Properties predicted by machine learning for possibly hypothetical materials (not calculations):

When interstitial Ag in SrAgP (space group P-62m) (under the most favorable growth conditions for the defect) is calculated with ML-r2SCAN with HSE06 band edges (remark: further charges may be stable), the ΔHf (EF = E_VBM + Eg/2) is 2.89 eV.
When Ca16TiSn15O48 (space group I4/m) is calculated with ML-G0W0 with spin-orbit coupling, the estimated energy gap is 4.92 eV.